Machine-learning estimates for possibly hypothetical materials (not first-principles results).

[ML-r2SCAN] CrAg3Se3N [P2_12_12_1, No. 19]: ⟨ħω_LO⟩ = 14.6 meV
[ML-r2SCAN+rVV10] RuPd2Te4 [P1, No. 1]: formation energy with SOC = -0.27 eV atom⁻¹
[ML-HSE06] Sr6SmSc(BO3)6 [C2/m]: optical index n = 1.73
[ML-r2SCAN+rVV10] C26F24Cl2N8MoO10Se2 [P-1]: magnetization = 0.022 T